# Predictions of a model fitted to DFT for possibly hypothetical materials (not simulated directly)

Formula; Functional; Density [g/cc]
glassy Si–Sc–Al–Ti–O–N (20 at.% Si, 10.4 at.% Sc, 5 at.% Al, 3.1 at.% Ti, 46.2 at.% O and 15.4 at.% N); an ML model of a learned potential; 2.99
amorphous Ge35Ga8Se57; an ML model of a learned potential; 4.58
glassy La–Si–Al–Y–O (25.4 at.% La, 7.3 at.% Si, 3.1 at.% Al, 2.7 at.% Y and 61.5 at.% O); an ML model of a learned potential; 5.34
glassy GaSbTeS (atomic ratio Ga:Sb:Te:S = 8:34:4:54); an ML model of a learned potential; 4.24